Machine-learning estimates, not calculations

* rhombohedral TaLiO$_3$, migration of the Si interstitial, 4+ charge state: ML-r2SCAN meta-GGA migration barrier 2.51 eV
* zinc blende GaAs (space group F-43m, no. 216), Li$_{\mathrm{i}}$–Se$_{\mathrm{As}}$: surrogate HSE06 hybrid DFT (remark: shallow levels aren't counted) transition level above valence band (+2/0) 1.2 eV
* ZB InP, V$_{\mathrm{P}}$–C$_{\mathrm{In}}$: ML-predicted HSE06 hybrid DFT binding energy (positive if they attract) (between neutral defects) 1.6 eV
* rutile TiO$_2$, O$_{\mathrm{i}}$–Ta$_{\mathrm{Ti}}$: ML-HSE06 hybrid DFT binding energy (positive if they attract) (Ta_Ti(0) + O_i(-2) → Ta_Ti–O_i(-2)) 0.12 eV
* wurtzite BeO, vacancy-assisted diffusion of substitutional Cl on O sites, 3+ charge state: ML-estimated r2SCAN meta-GGA migration barrier 2.62 eV
* theta-Al$_2$O$_3$, V$_{\mathrm{O}}$–P$_{\mathrm{Al}}$: ML-predicted HSE06 hybrid DFT binding energy (positive if they attract) (P_Al(+2) + v_O(0) → P_Al–v_O(+2)) 0.93 eV
* cuprite (Cu$_2$O), Cl$_{\mathrm{i}}$–N$_{\mathrm{O}}$: ML-predicted HSE06 hybrid DFT (remark: shallow levels aren't counted) transition level above valence band (+1/0) 0.12 eV
* ZnO (space group P63mc), Cu migration by the interstitial mechanism, wurtzite, charge +2: ML-estimated HSE06 hybrid DFT migration barrier 0.58 eV
* diamond cubic Si (space group Fd-3m, no. 227), Cu$_{\mathrm{i}}$–Sb$_{\mathrm{Si}}$: ML-HSE06 hybrid DFT (remark: shallow levels aren't counted) transition level above valence band (+1/0) 0.89 eV
* SiO2 (space group P3221), Fe migration by the interstitial mechanism, α-quartz, charge +3: ML-estimated HSE06 hybrid DFT migration barrier 0.3 eV
* wurtzite GaN, Li$_{\mathrm{i}}$–Cr$_{\mathrm{i}}$: ML-estimated HSE06 hybrid DFT (remark: shallow levels aren't counted) transition level above valence band (+4/+3) 0.16 eV
* A-La$_2$O$_3$, Na$_{\mathrm{i}}$–Al$_{\mathrm{La}}$: ML-HSE06 hybrid DFT (remark: shallow levels aren't counted) transition level above valence band (+1/0) 4.78 eV
* zircon-type HfSiO$_4$, Fe$_{\mathrm{i}}$–Fe$_{\mathrm{i}}$: ML-HSE06 hybrid DFT (remark: shallow levels aren't counted) transition level below conduction band (+1/0) 3 eV
* 4H-SiC (space group P63mc), S on C's site next to interstitial Be: surrogate HSE06 hybrid DFT binding energy (positive if they attract) (between neutral defects) 0.77 eV
* zinc blende BAs, vacancy-assisted diffusion of substitutional Ca on B sites, 4- charge state: surrogate HSE06 hybrid DFT migration barrier 4.01 eV
* monoclinic HfO2 (space group P21/c), Nb on Hf's site next to W on Hf's site: estimated HSE06 hybrid DFT binding energy (positive if they attract) (Nb_Hf(0) + W_Hf(0) → Nb_Hf–W_Hf(0)) 0.05 eV
* beta-Si3N4 (space group P63/m), Sn on Si's site next to Ti on Si's site: ML-estimated HSE06 hybrid DFT (remark: shallow levels aren't counted) transition level below conduction band (-1/-2) 1.27 eV
* ceria (CeO$_2$) (space group Fm-3m, no. 225), W$_{\mathrm{Ce}}$–Si$_{\mathrm{Ce}}$: estimated HSE06 hybrid DFT binding energy (positive if they attract) (Si_Ce(0) + W_Ce(-1) → Si_Ce–W_Ce(-1)) 0.31 eV
* rhombohedral LaAlO3 (space group R-3c), Fe on Al's site next to Mg on La's site: ML-predicted HSE06 hybrid DFT binding energy (positive if they attract) (Fe_Al(0) + Mg_La(-1) → Fe_Al–Mg_La(-1)) 0.18 eV
* antiferrodistortive TiSrO$_3$, Fe$_{\mathrm{Ti}}$–As$_{\mathrm{Ti}}$: ML-HSE06 hybrid DFT binding energy (positive if they attract) (As_Ti(+1) + Fe_Ti(+1) + h⁺ → As_Ti–Fe_Ti(+3)) 0.03 eV
* 2H-WSe$_2$, Si$_{\mathrm{W}}$–Ag$_{\mathrm{W}}$: ML-HSE06 hybrid DFT binding energy (positive if they attract) (between neutral defects) 0.6 eV
* h-BN, V$_{\mathrm{B}}$–In$_{\mathrm{B}}$: ML-HSE06 hybrid DFT binding energy (positive if they attract) (between neutral defects) 3.28 eV
* beta-Ga$_2$O$_3$ (space group C2/m, no. 12), Cd$_{\mathrm{Ga}}$–As$_{\mathrm{Ga}}$: surrogate HSE06 hybrid DFT (remark: shallow levels aren't counted) transition level above valence band (+2/+1) 0.3 eV
* cubic ZnTe (space group F-43m, no. 216), V$_{\mathrm{Zn}}$–La$_{\mathrm{Zn}}$: estimated HSE06 hybrid DFT binding energy (positive if they attract) (between neutral defects) 2.58 eV